AsBePSi (space group I2_12_12_1), antisite P on the As sublattice (P_{As}), growth conditions giving the lowest defect formation energy
functional: ML-r2SCAN with HSE06 band edges
remark: further charges may be stable
formation energy ΔE_f with the Fermi level at the center of the bandgap: -0.03 eV

CdS1−xSex (x = 0.625)/GaSb heterojunction, strained to InAs0.4375P0.5625 (001)
functional: ML-HSE06 + SOC
remark: this method failed a lab check
ΔE_v (CdS0.375Se0.625 relative to GaSb): -1.69 eV

As4HfMg4 (100) surface (space group P4_2/nmc), from the bulk band edges
functional: ML-HSE06 hybrid DFT
VBM depth below vacuum: 5.13 eV

Bi3ScTe4 (space group Pm)
functional: ML-r2SCAN+rVV10, from the Fermi surface
mean plasma energy ħω_p: 1.30 eV

Au5Ba2Ga5 (space group Amm2)
functional: ML-r2SCAN meta-GGA
predicted band-gap energy: 0.00 eV

AlxGa1−xAs (x = 0.9375)/In0.6875Ga0.3125As0.3125P0.6875 heterojunction, strained to GaSb (001)
functional: ML-HSE06 + SOC
remark: this method failed a lab check
ΔE_v (Al0.9375Ga0.0625As relative to In0.6875Ga0.3125As0.3125P0.6875): -0.12 eV

Ta12.9Hf12.3Al7.1O67.6 glass
functional: ML-r2SCAN+rVV10
remark: a learned potential made the glass
ρ: 7.65 g/cm³

FePdTm4Zn6 (space group P2_12_12)
functional: ML-r2SCAN meta-GGA
Drude plasma frequency: 2.49 eV

vanadium disilicide (22-43) surface (space group P6_222)
functional: ML-r2SCAN meta-GGA
E_surf: 2.21 J/m2

monoclinic ZrS3(001) on top of mullite-type Bi2Al4O9(010)
functional: ML-r2SCAN+rVV10 with HSE06 band edges
ΔE_v (ZrS3 relative to Bi2Al4O9): -0.26 eV

GaSe(0001) (P6_3/mmc) on top of high-temperature hexagonal BaAl2O4(0001), fit 2
functional: ML-r2SCAN+rVV10 with HSE06 band edges
ΔE_v (GaSe relative to BaAl2O4): 1.22 eV

W(110) on top of VSi-ended V3Si(001) (A15 structure)
functional: ML-r2SCAN+rVV10
remark: this method failed a lab check
work of separation (WoS): 5.22 J/m2

BiCa2InSe5 (space group Cmc2_1), calculated at 300 K
functional: ML-r2SCAN+rVV10
monoisotopic lattice thermal conductivity: 0.92 W m-1 K-1

Cd(0001) on top of Li2O(111) (antifluorite structure)
functional: ML-r2SCAN+rVV10 with HSE06 band edges
electron Schottky barrier: 4.73 eV

Ru(10-11)/ML GeSe
functional: ML-r2SCAN+rVV10
unrelaxed work of adhesion: 3.70 J/m2

Tl2Ga4Te9 (space group P4/m)
functional: ML-r2SCAN meta-GGA
m_h: 0.69 m_0

orthorhombic antiperovskite Ba3GeO(010) on top of cubic GeTe(111)
functional: ML-r2SCAN+rVV10 with HSE06 band edges
ΔE_v (Ba3GeO relative to GeTe): 0.10 eV

Sc–Si–O–N glass (24.2 at.% Sc, 16.8 at.% Si, 37.2 at.% O and 21.8 at.% N)
functional: an ML model of a learned potential
ρ: 3.44 g/cm³

FeAlSi glass (atomic ratio Fe:Al:Si = 62:17:21)
functional: ML-r2SCAN meta-GGA
remark: a learned potential made the glass
ρ: 6.12 g/cm³

Cu2NaTe2 (10-12) surface (space group P-3m1)
functional: ML-r2SCAN+rVV10
electron work function: 4.86 eV

ScRu on CdSe(0001)
functional: ML-r2SCAN with HSE06 band edges
remark: this method failed a lab check
electron Schottky barrier: -0.51 eV

InxAl1−xAs (x = 0.1875)/AlAs1−xPx (x = 0.4375) heterojunction, strained to GaAs (001)
functional: ML-HSE06 + SOC
remark: this method failed a lab check
ΔE_v (In0.1875Al0.8125As relative to AlAs0.5625P0.4375): 0.34 eV

cubic TaN(100)/cubic In2O3(110) stack
functional: ML-r2SCAN+rVV10 with HSE06 band edges
remark: this method failed a lab check
electron Schottky barrier: -0.44 eV

Al2As21In7Pd22Pt (space group P3m1)
functional: ML-r2SCAN+rVV10
Drude plasma frequency: 3.12 eV

GaZr in contact with a-HfO2
functional: ML-r2SCAN meta-GGA
remark: a learned potential made the glass; this method failed a lab check
effective work function: 3.63 eV

hexagonal PdTe(10-10)/TaN(10-10) (P-6m2) junction
functional: ML-r2SCAN+rVV10
remark: this method failed a lab check
work of interfacial separation: 0.58 J/m2

cubic Co2MnSi(110)/rhombohedral Ga2O3(0001) junction
functional: ML-r2SCAN+rVV10
remark: this method failed a lab check
work of interfacial separation: 1.38 J/m2

Cu(100)/ML ZrS2
functional: ML-r2SCAN+rVV10 with HSE06 band edges
remark: this method failed a lab check
electron Schottky barrier: 0.37 eV

Cu3Au(111) on Si3N4(10−10) (α-silicon nitride structure)
functional: ML-r2SCAN+rVV10 with HSE06 band edges
electron Schottky barrier: 4.21 eV

LiMn3O4 (110) surface (space group Cmmm)
functional: ML-r2SCAN+rVV10
E_surf: 1.33 J/m2

P42/mnm MgF2(100) on Fm-3m Rh(100), fit 3
functional: ML-r2SCAN+rVV10
remark: this method failed a lab check
work of interfacial separation: 0.76 J/m2

amorphous Si89Ti11 oxynitride with 10% N
functional: ML-r2SCAN meta-GGA
remark: a learned potential made the glass
predicted bandgap with tail states: 2.60 eV